# Properties predicted by machine learning for materials that may not exist

ML-r²SCAN run on MgHf2Nb in P4/mmm finished: ħω_p (max) = 4.90 eV